Li16H12I3O12F (C2) / ML-r²SCAN / optical permittivity ε_opt 2.46
thallium gallium sulfide (Pmn21) / ML-r²SCAN / r2SCAN electronic dielectric constant 7.21
K2BaI6 (Cmcm) / ML-r²SCAN / r2SCAN electronic dielectric constant 4.17
Sr4LaTaS3N6 (P63mc) / ML-r²SCAN / r2SCAN electronic dielectric constant 5.01
ordered Cs0.75K0.25VB2O6 (Pna21) / ML-HSE06 / optical permittivity ε_opt 2.69
La5CeTaN8 (C2/c) / ML-HSE06 / optical permittivity ε_opt 8.2
K6Ti2Zn2AgF24 (Pmn21) / ML-HSE06 / optical permittivity ε_opt 2.36
Li2Sr2NdYF12 (P3) / ML-r²SCAN / r2SCAN electronic dielectric constant 2.30
Ca5Te3O14 (Cmce) / ML-r2SCAN and r2SCAN+rVV10 / optical permittivity ε_opt 3.63
MgBeZn3Si5N10 (I-4) / ML-r²SCAN / optical permittivity ε_opt 4.55
EuMnSbF (P4/nmm) / ML-HSE06 / optical permittivity ε_opt 7.72
magnesium imide (Pnn2) / ML-HSE06 / optical permittivity ε_opt 3.18